A fitted model's guesses (not calculations)

According to ML-r2SCAN, Ba8LaV4Fe3O24 (Fm-3m, cubic) has a conduction-band effective mass of 3 m0.
At the ML-r2SCAN+rVV10 level, 2L-ScOBr (remark: this method failed a lab check) shows an energy per unit area required to separate the layers of 0.21 J/m2.